compound; symmetry; method; longitudinal piezoelectric g constant maximised over direction [mV m/N]
BiNa₃O₃; I4̄3m; ML-DFT (r2SCAN); 5
In₂SbP; P4̄m2; ML-r2SCAN+rVV10 and r2SCAN; 8
H₃AcO₃; I4̄3m; ML-DFT (r2SCAN); 12
MnNa₂Ge₂S₆; Cc; ML-DFT (r2SCAN); 143
Ga3SbSe3; Cm; ML-r2SCAN+rVV10 and r2SCAN; 49
Sc₂ZnSe₂Te₂; C2; ML-r2SCAN+rVV10 and r2SCAN; 21
Ca₂SbN₃; Cmc2₁; ML-DFT (r2SCAN); 160
Hf₃HoCa₂LiS₁₀; P1; ML-r2SCAN and PBEsol+U; 38
BeZnSi2P4; I-4; ML-DFT (r2SCAN); 6
TiSnO4; I-4m2; ML-DFT (r2SCAN); 19
ScYGe₂O₇; C2; ML-DFT (r2SCAN); 128
CuSCN; R3m; ML-DFT (r2SCAN); 41
AgYSe₂; P4̄2₁m; ML-r2SCAN+rVV10 and r2SCAN; 18
ZnAl4As4S; R3m; ML-DFT (r2SCAN); 8
Ca₂Si₅N₈; Pmn2₁; ML-DFT (r2SCAN); 9
HfZnBa₂S₅; Cmc2₁; ML-DFT (r2SCAN); 44
Ga₂Cu₂Te₃S; C2; ML-r2SCAN+rVV10 and r2SCAN; 12
Bi₂Ba₁₂Cs₂Cl₁₃F₁₉; I4̄; ML-DFT (r2SCAN); 40
Bi₃In₂TlCa₆S₁₅; Pm; ML-r2SCAN+rVV10 and r2SCAN; 83
MgAg₂GeTe₄; I4̄2m; ML-r2SCAN+rVV10 and r2SCAN; 24
Zn₄Mg₄TeS₇; P4̄m2; ML-r2SCAN+rVV10 and r2SCAN; 55
Li₂VO₉P₂; I4cm; ML-r2SCAN+U and HSE06; 146
Sn₄Ag₂Ga₈MgTe₁₇O₄; Pc; ML-r2SCAN+rVV10 and r2SCAN; 56
Mg5Te2Se3; I-42d; ML-r2SCAN+rVV10 and r2SCAN; 83
Fe₂Be₂GeSiO₈; Pma2; ML-r2SCAN+U and HSE06; 23
PbTiO4; I41md; ML-DFT (r2SCAN); 6
In₂Zn₅S₈; I4̄m2; ML-r2SCAN+rVV10 and r2SCAN; 27
GaInNa₂Te₄; I4̄; ML-r2SCAN+rVV10 and r2SCAN; 179
GaMgSbSe; R3m; ML-r2SCAN+rVV10 and r2SCAN; 24
Hg6Bi2Te5S4; P1; ML-r2SCAN+rVV10 and r2SCAN; 89
Sn₃TaNa₅Ba₁₃P₁₆; Cc; ML-r2SCAN+rVV10 and r2SCAN; 46
AlFrAsF₇; P2₁; ML-DFT (r2SCAN); 161